The numbers that follow are not calculations or measurements: all are machine-learned estimates of what the specified method would give. Some random noise has been added.

If ML-estimated HSE06 hybrid DFT is used for a pair made of a magnesium atom occupying an aluminum lattice site and a native aluminum interstitial (Mg_Al–Al_i) in 2H-AlN, the resulting pairing energy (neutral pair from neutral constituents, positive = bound) is about 5.2 eV.
What does ML-estimated r2SCAN meta-GGA give for the relaxed adhesion energy (work per area to split the interface, minimized over which surface keeps the impurity) of an overlayer of Pb(111) on AlF3(01-12) with hydrogen at a coverage of 1.11 ML at the buried interface (remark: not checked against measurements)? 0.10 J m-2.
Entry for one nickel atom adsorbed on the sheet next to a single sodium adatom in monolayer WSe2: ML-estimated HSE06 hybrid DFT defect-pair binding energy (all species neutral, positive for attraction) = about 1.2 eV.
In this work, the neutral-interstitial binding energy for the complex formed when the zirconium interstitial joins a complex of one vacancy and three In on adjoining lattice sites in diamond-cubic germanium (Fd-3m) at the ML-estimated HSE06 hybrid DFT level is about 1.7 eV.
The predicted incremental binding energy (separate cluster and interstitial minus the combined complex, all neutral) for a single nitrogen interstitial held at a dopant-vacancy complex of composition SeV in diamond-cubic Ge (Fd-3m), using ML-estimated HSE06 hybrid DFT, is about 3.3 eV.
